# Predictions of a model fitted to DFT for materials that may not exist (not first-principles results)

ML-r2SCAN run on Ti3Au deposited on H-terminated diamond (110) finished: interface energy per unit area = 1.02 J m⁻²